Task: estimate the ML-r2SCAN+rVV10 result for P41212 TeO2(100) on Fm-3m PbS(111) (remark: this method failed a lab check).
Answer: separation work 0.47 J m-2

Task: estimate the ML-r2SCAN+rVV10 result for NdHg(110) on a TaNi<sub>2</sub>(110) substrate (remark: this method failed a lab check).
Answer: separation work 2.92 J m-2

Task: estimate the ML-r2SCAN+rVV10 result for Gd<sub>2</sub>BiO<sub>2</sub>(103) on an indium monoselenide (0001) [P6<sub>3</sub>/mmc] substrate (remark: this method failed a lab check).
Answer: separation work 0.49 J m-2

Q: What does ML-r2SCAN+rVV10 give for LaCd(100) on a silicon(111) substrate (remark: this method failed a lab check)?
A: The separation work is 2.77 J m-2.

Q: What does ML-r2SCAN+rVV10 give for potassium hydride (110) on a lanthanum zirconate (110) substrate (remark: this method failed a lab check)?
A: The separation work is 0.71 J m-2.

Task: estimate the ML-r2SCAN+rVV10 result for InGaAs<sub>2</sub>(100) [zincblende (110)] on a magnesium chloride (0001) substrate (remark: this method failed a lab check).
Answer: separation work 0.19 J m-2

Q: What does ML-r2SCAN+rVV10 give for P63mc ZnO(11-20) on C2/c Li3TaO4(001) (remark: this method failed a lab check)?
A: The separation work is 1.78 J m-2.

Task: estimate the ML-r2SCAN+rVV10 result for I-42d CuGaTe2(110) on F-43m CdSe(110), fit 2 (remark: this method failed a lab check).
Answer: separation work 0.92 J m-2

Task: estimate the ML-r2SCAN+rVV10 result for titanium hydride (101) on a cubic zirconia(110) substrate (remark: this method failed a lab check).
Answer: separation work 1.35 J m-2

Task: estimate the ML-r2SCAN+rVV10 result for rhombohedral barium titanate (11-20) on a lead iodide (0001) [4H polytype] substrate (remark: this method failed a lab check).
Answer: separation work 0.27 J m-2

Task: estimate the ML-r2SCAN+rVV10 result for antimony selenide (100) on a tin dioxide (110) substrate, fit 3 (remark: this method failed a lab check).
Answer: separation work 0.58 J m-2

Task: estimate the ML-r2SCAN+rVV10 result for potassium bromide (100) on an ErNiSb(110) substrate (remark: this method failed a lab check).
Answer: separation work 0.55 J m-2

Q: What does ML-r2SCAN+rVV10 give for NaRhO<sub>2</sub>(0001) on a gold(111) substrate (remark: this method failed a lab check)?
A: The separation work is 1.11 J m-2.

Q: What does ML-r2SCAN+rVV10 give for nickel antimonide (0001) on a VIr<sub>3</sub>(110) substrate (remark: this method failed a lab check)?
A: The separation work is 4.65 J m-2.

Task: estimate the ML-r2SCAN+rVV10 result for dinickel silicide (101) on a dicobalt silicide (101) substrate, fit 2 (remark: this method failed a lab check).
Answer: separation work 4.63 J m-2

Q: What does ML-r2SCAN+rVV10 give for SrGd<sub>2</sub>O<sub>4</sub>(100) on a titanium dioxide (101) [I4<sub>1</sub>/amd] substrate (remark: this method failed a lab check)?
A: The separation work is 1.15 J m-2.

Task: estimate the ML-r2SCAN+rVV10 result for dimolybdenum boride (101) on a Cu<sub>2</sub>CdSiS<sub>4</sub>(010) substrate (remark: this method failed a lab check).
Answer: separation work 1.99 J m-2

Task: estimate the ML-r2SCAN+rVV10 result for I41/a SrMoO4(001) on I4/mcm Ba3SiO5(001) (remark: this method failed a lab check).
Answer: separation work 0.91 J m-2

Task: estimate the ML-r2SCAN+rVV10 result for tantalum hemicarbide (0001) on a Ru<sub>2</sub>Si(100) substrate (remark: this method failed a lab check).
Answer: separation work 5.83 J m-2

Q: What does ML-r2SCAN+rVV10 give for Ca<sub>3</sub>AsN(110) on a magnesium silicon arsenide (110) substrate (remark: this method failed a lab check)?
A: The separation work is 1.27 J m-2.

Q: What does ML-r2SCAN+rVV10 give for silver aluminum selenide (101) on a Zr<sub>3</sub>GeO<sub>8</sub>(001) substrate (remark: this method failed a lab check)?
A: The separation work is 0.88 J m-2.

Q: What does ML-r2SCAN+rVV10 give for cesium bromide (100) on an aluminum arsenide (100) substrate (remark: this method failed a lab check)?
A: The separation work is 0.53 J m-2.

Task: estimate the ML-r2SCAN+rVV10 result for P21/c MoO2(10-1) on I4/mmm Ba4As2O(001) (remark: this method failed a lab check).
Answer: separation work 0.98 J m-2

Q: What does ML-r2SCAN+rVV10 give for magnesium silicon nitride (010) on a magnesium chloride (0001) substrate, fit 2 (remark: this method failed a lab check)?
A: The separation work is 0.22 J m-2.